Calculated results with some random noise added

We ran approximate HSE06 on a single Hf vacancy as a nearest neighbour of the H interstitial in monoclinic HfO2 (remark: the host may rearrange around v_Hf–H_i(0); the host may rearrange around v_Hf(0)) and found that its binding energy in the neutral charge state is 4.56 eV.
We ran approximate HSE06 on Cl migration by the vacancy mechanism in Al2O3 [R-3c] (corundum, on O's site, paired with a vacancy of O, charge +1) (remark: At the highest saddle the closed shell isn't the lowest electronic state) and found that its energy barrier for diffusion (excluding formation) (within the (0 0 1) plane) is 4.76 eV.